A fitted model's guesses for possibly hypothetical materials (not first-principles results)

ML-r2SCAN gives the Pd₆Cu₂Zn(111) surface (space group Fmmm) a meta-GGA (r2SCAN) adsorption energy for *H of -0.60 eV.

ML-RPBE predicts that the Sn₄TePb₁₁S₁₄(110) surface (space group Pm-3m) has an oxygen adsorption energy calculated with the RPBE functional of 1.49 eV.